Estimates from a network trained on simulations for known or invented materials

With ML-HSE06, we obtain for Ca1 O3 Zr1 (space group R3c, #161) an ε_inf of 3.9.
With ML-r2SCAN+rVV10 with HSE06 band edges, we obtain for a film of chromium(110) (Im-3m) on yttrium orthosilicate (20-1) (C2/c) (remark: this method failed a lab check) an E_c − E_F at the interface of 2.0 eV.
With ML-r²SCAN, we obtain for Cu2 Ir7 Yb3 (space group R-3m, #166) an estimated VBM–CBM gap of 0.0 eV.
With ML-r²SCAN, we obtain for ScB4 (space group P4/mbm) a room-temperature resistivity of 33 uOhm cm.
With ML-r²SCAN, we obtain for Co1 Cu1 Ge2 Zr2 (space group P3m1, #156) a G-modulus of 86 GPa.
Calculations on Fm-3m Al(100) on Cmcm TlI(001), fit 2 with ML-r2SCAN+rVV10 (remark: this method failed a lab check) yield a work of separation W_sep of 0.4 J/m2.
Calculations on the Se self-interstitial in Se3 Tb2 (space group Fddd, #70) with ML-r2SCAN with HSE06 band edges (remark: further charges may be stable; 4f levels left out) yield an E(+1/0) - E_VBM of 0.3 eV.
Calculations on migration of the O vacancy in Ac1 Mo1 O4 (space group C2/c, #15) (ion charge: -2, path: the easiest) with ML-r2SCAN+U on a learned potential's paths yield a migration energy barrier of 0.5 eV.
Calculations on Cu8 Ni1 Zn3 (space group Pm, #6) with ML-r²SCAN yield an estimated VBM–CBM gap of 0.0 eV.
Calculations on a neutral missing Se atom in Hf4 K1 Se8 (space group R-3m, #166) (Se-rich) with ML-r2SCAN+rVV10 yield an energy of formation of 4.1 eV.
Calculations on cadmium selenide (110) (F-43m) on a hafnium disulfide (0001) (P-3m1) substrate with ML-r2SCAN+rVV10 (remark: this method failed a lab check) yield a work of separation W_sep of 0.2 J/m2.
With ML-HSE06, we obtain for Ca1 Se3 (101) (space group P-421m, #113) (from the bulk band edges) an ionization energy of 5.6 eV.
Calculations on a stack with a mixed oxide of titanium (75%) and gadolinium (25%) between amorphous SiO2 and amorphous HfO2 with ML-r²SCAN (remark: a learned potential made the glass; this method failed a lab check; the HfO2 is largely crystalline) yield a threshold-voltage change (ΔV_TH) of -0.14 V.
Calculations on Cr2 Ni1 Sc1 Zn12 (space group Pbam, #55) with ML-r²SCAN yield a ħω_p of 2.9 eV.
Calculations on a La0.5Y0.5Al0.25Sc0.75O3/La0.5Bi0.5In0.5Lu0.5O3 heterostructure, strained to LaGa0.25Sc0.75O3 (001) with an ML model of a dielectric-dependent hybrid + spin-orbit coupling (remark: this method failed a lab check) yield a valence band offset ΔE_v (positive if lower in La0.5Bi0.5In0.5Lu0.5O3) of -0.8 eV.
Calculations on Ag1 La1 O2 (space group Cc, #9) with ML-HSE06 yield an ε_inf of 4.3.
Calculations on Ag3PSe4(110) (Pmn21) on a germanium(110) (Fd-3m) substrate with ML-r2SCAN+rVV10 (remark: this method failed a lab check) yield a work of separation W_sep of 0.9 J/m2.
With ML-r2SCAN+rVV10, we obtain for amorphous Si34.6Ba3.4O40.9N21.1 (remark: a learned potential made the glass) a dens. of 2.9 g cm⁻³.
Calculations on the (11-2) surface of Ra2Sr(BO3)2 (space group C2/m) (from the bulk band edges) with ML-HSE06 yield an ionization energy of 5.4 eV.
Calculations on P1 S2 Se1 Zn1 (space group C2/m, #12) with ML-r2SCAN+rVV10 yield an effective mass (holes) of 0.8 mₑ.
Calculations on Ba7Zn3SnPd5 (space group R3m) with ML-r2SCAN+rVV10 yield an enthalpy of formation of -0.5 eV per atom.
Calculations on Sb2CNH3F14 (space group P21/m) with ML-r2SCAN+rVV10 yield an electron effective mass m* of 1.1 mₑ.
With ML-r²SCAN, we obtain for Fe2 Nb1 O10 Sm3 (100) (space group Pbca, #61) (from the bulk band edges) (remark: 4f levels left out) an ionization energy of 5.9 eV.
With ML-r2SCAN+rVV10, we obtain for ditantalum silicide (112) with an osmium(0001) overlayer (remark: this method failed a lab check) a work of separation W_sep of 5.1 J/m2.